Predictions of a model fitted to DFT for materials that may not exist

Within ML-r²SCAN+U, SiWO$_{3}$F$_{2}$ (Cmcm) (remark: without LO-TO splitting) is found to have a highest optical phonon frequency at Γ of 1060 cm-1. Within ML-r²SCAN+rVV10, the (11$\bar{3}$) surface plane of In$_{4}$P$_{6}$S$_{18}$ (P2$_{1}$/c) is found to have a surface energy σ of 0.29 J/m². Within an ML model of the study of adsorption in HSE06+D4 (starting from r²SCAN+rVV10's structures), the (100) surface plane of Ni$_{4}$TiGe (C2/m) is found to have a ΔE_S* (HSE06+D4) of -2.76 eV. P63/mmc Cd(0001) on P63/m Ba4Ta2O9(0001) was studied in ML-r²SCAN+rVV10 (remark: this method failed a lab check), where its work of interfacial separation equals 0.58 J/m². amorphous Si63P22Ba15 oxide was studied in ML-r²SCAN with HSE06's shift (remark: a learned potential made the glass; this method failed a lab check), where its predicted optical band gap (Tauc) equals 6.95 eV. Sn$_{3}$In$_{3}$Ti$_{8}$B$_{4}$C$_{3}$ (Cmcm) was studied in ML-r2SCAN, where its modulus of rigidity (G) equals 75 GPa. monolayer h-BN in contact with Co(0001) was studied in ML-r²SCAN+rVV10 with HSE06 band edges (remark: this method failed a lab check), where its n-type Schottky barrier height equals 2.11 eV. Ag$_{6}$La$_{15}$Na$_{10}$Ge$_{9}$ (Cmc2$_{1}$) was studied in ML-r2SCAN, where its ΔH$_{f}$ equals -0.49 eV/atom. Within ML-PBEsol, Co4Sn3Si (P21/m) is found to have a room-temperature resistivity of 22.2 μΩ cm. CuLaSrTeS$_{2}$ (Cmcm) was studied in ML-r²SCAN+rVV10, where its electron effective mass m* equals 0.83 mₑ. Within ML-r²SCAN+rVV10, amorphous As33In29Zn24Mo14 oxide (remark: a learned potential made the glass) is found to have a formation energy of -1.80 eV/atom. CuIn2(PO4)3 (R3) was studied in ML-r²SCAN+U, where its predicted E$_{gap}$ equals 0.57 eV. Within ML-r2SCAN, Sr$_{0.56}$Al$_{0.44}$O$_{0.933}$N$_{0.191}$ glass (remark: a learned potential made the glass) is found to have a predicted E$_{gap}$ (incl. tail states) of 2.45 eV. La$_{3}$NpCu$_{8}$Si$_{8}$Pd$_{4}$ (F$\bar{4}$3m) was studied in ML-r2SCAN, where its intraband plasma frequency equals 2.71 eV. MgRb$_{2}$Br$_{4}$ (P2$_{1}$/c) was studied in ML-r²SCAN+rVV10, where its modulus of rigidity (G) equals 5.6 GPa. Within ML-r²SCAN+rVV10, 73.9Ta$_{2}$O$_{5}$-17.4GeO$_{2}$-8.7TiO$_{2}$ glass (mol%) (remark: a learned potential made the glass) is found to have a formation energy of -2.92 eV/atom.